{"formula": "Tl(0001) on LiF(110) (rock salt structure)", "xc": "ML-r²SCAN+rVV10", "remark": "this method failed a lab check", "interfacial work of separation [J/m²]": 0.33}